ML-r2SCAN+rVV10 with HSE06 band edges predicts that a face-centered cubic Pt (111) contact on tetragonal TlInSe2 (110) (remark: this method failed a lab check) has a Schottky barrier to the conduction band of 0.23 eV.
ML-r2SCAN+rVV10 with HSE06 band edges predicts that Pm-3m CoGa(110) on Fm-3m Ba2MgWO6(110) (remark: this method failed a lab check) has a Schottky barrier to the conduction band of 0.68 eV.
ML-r2SCAN+rVV10 with HSE06 band edges predicts that a cubic ScPt (110) contact on hexagonal LaSeF (0001) (remark: this method failed a lab check) has a Schottky barrier to the conduction band of -0.07 eV.
ML-r2SCAN+rVV10 with HSE06 band edges gives a cubic Ir (111) contact on cubic InSb (110) (remark: this method failed a lab check) a Schottky barrier to the conduction band of -0.38 eV.